Output of a DFT surrogate (not first-principles results)

| compound | theory | remark | hole barrier from the first layer into the second [eV] |
|---|---|---|---|
| junction between In0.4375Al0.5625As0.6875Sb0.3125 and In0.75Al0.25As0.875Sb0.125 (substrate: In0.4375Al0.5625Sb(001)) | ML-HSE06 + SOC | this method failed a lab check | 0.01 |
| junction between In0.5625Ga0.4375P and AlAs0.8125Sb0.1875 (substrate: GaAs(001)) | ML-HSE06 + SOC | this method failed a lab check | -0.30 |
| In0.25Ga0.75Sb/InP0.6875Sb0.3125 on GaAs0.375Sb0.625(110) | ML-HSE06 + SOC | this method failed a lab check | 0.65 |
| junction between Al0.875Ga0.125As and In0.4375Al0.3125Ga0.25P (substrate: GaAs(001)) | ML-HSE06 + SOC | this method failed a lab check | 0.17 |
| junction between Hg0.5Zn0.5S0.375Se0.625 and Ga0.6875Al0.3125As0.6875P0.3125 (substrate: In0.5625Al0.4375As(110)) | ML-HSE06 + SOC | this method failed a lab check | -0.54 |
| junction between GaSb and CdSe (substrate: GaSb(001)) | ML-HSE06 + SOC | this method failed a lab check | 1.42 |
| junction between In0.1875Al0.8125As0.6875P0.3125 and In0.875Ga0.125As (substrate: GaP0.25Sb0.75(110)) | ML-HSE06 + SOC | this method failed a lab check | -0.45 |
| junction between In0.75Ga0.25As0.375P0.625 and GaAs0.3125Sb0.6875 (substrate: GaAs(001)) | ML-HSE06 + SOC | this method failed a lab check | -0.93 |
| junction between In0.8125Al0.1875As and In0.875Ga0.125As (substrate: InP(110)) | ML-HSE06 + SOC | this method failed a lab check | -0.13 |
| junction between AlAs and In0.5625Al0.0625Ga0.375As (substrate: InP(001)) | ML-HSE06 + SOC | this method failed a lab check | -0.37 |
| junction between AlAs0.5625P0.4375 and InAs0.0625P0.9375 (substrate: Al0.0625Ga0.9375As(001)) | ML-HSE06 + SOC | this method failed a lab check | -0.44 |
| Al0.5Ga0.5As0.25Sb0.75/In0.8125Ga0.1875As0.4375Sb0.5625 on InAs(001) | ML-HSE06 + SOC | this method failed a lab check | -0.20 |